Machine-learning estimates, not calculations

Compound, Space group, Case, Functional, Remark, Result
zinc-blende InP, F-43m, Ga on P's site next to interstitial H, ML-predicted HSE06, shallow levels aren't counted, (0/-1) CTL above the VBM 0.76 eV
C, Fd-3m, In on C's site next to interstitial H, ML-estimated HSE06, shallow levels aren't counted, (-1/-2) CTL above the VBM 4.99 eV
gallium nitride (GaN), -, potassium-niobium pair (KGa–NbGa), ML-predicted HSE06, shallow levels aren't counted, (+1/0) CTL above the VBM 0.67 eV
4H-silicon carbide, -, zinc-nickel pair (Zn_C–Niᵢ), ML-HSE06, shallow levels aren't counted, (-1/-2) CTL above the VBM 2.38 eV
baddeleyite-type hafnium oxide, -, indium-potassium pair (InHf–KHf), ML-HSE06, shallow levels aren't counted, (-1/-2) CTL above the VBM 1.28 eV
Si2N2O, Cmc21, Al on Si's site next to I on O's site, ML-predicted HSE06, shallow levels aren't counted, (0/-2) CTL above the VBM 5.55 eV
h-BN, P63/mmc, C on N's site next to interstitial Mn, estimated HSE06, shallow levels aren't counted, (+1/0) CTL above the VBM 3.22 eV
A-type lanthanum oxide, -, iron-cobalt pair (Fe_La–Coᵢ), estimated HSE06, shallow levels aren't counted, (+4/+3) CTL above the VBM 0.47 eV
calcium fluoride (CaF₂), "Fm3̄m, #225", magnesium-fluorine pair (Mg_Ca–Fᵢ), ML-estimated HSE06, shallow levels aren't counted, (0/-1) CTL above the VBM 2.04 eV
α-alumina, -, chromium-oxygen pair (Crᵢ–Oᵢ), ML-predicted HSE06, shallow levels aren't counted, (+3/+2) CTL above the VBM 1.47 eV
β-Ga2O3, C2/m, As on Ga's site next to interstitial O, ML-HSE06, shallow levels aren't counted, (+2/0) CTL above the VBM 2.07 eV
germanium (Ge), -, indium-zinc pair (InGe–ZnGe), ML-estimated HSE06, shallow levels aren't counted, (-1/-2) CTL above the VBM 0.33 eV
cubic scandium oxide, "Ia3̄, #206", nitrogen-tin pair (NO–SnSc), surrogate HSE06, shallow levels aren't counted, (0/-2) CTL above the VBM 4.83 eV
IGZO (InGaZnO₄), "P2/m, #10", "scandium-strontium pair (ScGa–SrGa), ordered alloy phase", ML-estimated HSE06, shallow levels aren't counted, (+1/0) CTL above the VBM 0.46 eV
gallium arsenide (GaAs), -, arsenic-vacancy pair (AsGa–VGa), estimated HSE06, shallow levels aren't counted, (+1/0) CTL above the VBM 0.09 eV
silicon (Si), -, niobium-silicon pair (Nb_Si–Siᵢ), ML-predicted HSE06, shallow levels aren't counted, (+1/0) CTL above the VBM 0.49 eV